About these data: all values are estimated by a machine-learned model of the named method and are neither calculated nor measured. Some random noise has been added.

The entry for the In(101)/Mn5Si3-type Ti5Si3(10-10) interface after the addition of 2.6e14 atoms/cm² of C (remark: not checked against measurements) records the estimated DFT-r2SCAN impurity-modified work of separation as 1.3 J m-2.
The entry for the interface between CoAl(110) and Co-terminated FeSi-type CoSi(111) containing Ti at a coverage of 0.71 ML (remark: this method has passed no lab check, and failed one on pairs that react) records the estimated r2SCAN+rVV10 relaxed interfacial work of separation as 4.61 J m-2.
Based on estimated DFT-r2SCAN, the work of separation (relaxed, with the impurity staying on whichever surface gives the lower energy) for Au(001) deposited over 6.4 C atoms per square nanometre on CrB-type TaB(101) (remark: not checked against measurements) is estimated at 1.33 J m-2.
For reference, the estimated DFT-r2SCAN work of separation (relaxed, with the impurity staying on whichever surface gives the lower energy) for RuAl(110) on tungsten carbide-type MoC(10-10) with 13.6 B atoms per square nanometre trapped beneath the film (remark: not checked against measurements) is 3.8 J m-2.
The estimated DFT-r2SCAN number for the relaxed interfacial work of separation of a layer of Pb(111) on a substrate of Si-terminated caesium chloride-type RuSi(111) with 10.7 atoms of S per square nanometre sandwiched between them (remark: not checked against measurements) is 0.6 J m-2.
In this work, the work of separation after relaxation for the interface between In(101) and FeB-type TiSi(210) containing 9.6 atoms/nm² of H (remark: not checked against measurements) at the estimated DFT-r2SCAN level is about 0.64 J m-2.
According to estimated DFT-r2SCAN, the interfacial work of separation for the NiAl(110)/rhombohedral oxyfluoride-type YOF(0001) boundary decorated with 4.0 atoms of Mn per square nanometre (remark: not checked against measurements) equals 0.8 J m-2.
Note that the estimated DFT-r2SCAN relaxed work of separation (cost per unit area of detaching the film, with the impurity on the more favourable face) for the Ag(111)/C-terminated tungsten carbide-type WC(0001) stack with 13.7 P atoms per square nanometre between the layers (remark: not checked against measurements) is 0.6 J m-2.
The predicted relaxed work of separation (impurity left on the energetically preferred surface) for TiO2(110) (rutile type) coated with Zn(0001), with 6.5 Cr atoms per square nanometre at the boundary (remark: not checked against measurements), using estimated DFT-r2SCAN, is about 1.78 J m-2.
The estimated DFT-r2SCAN number for the work of adhesion (energy per area to part the interface into relaxed surfaces, leaving the impurity where the energy is lower) of TiAl(101) in contact with rock salt-type LiCl(110) across an interface containing an amount of C equivalent to 0.88 ML (remark: not checked against measurements) is 0.50 J m-2.
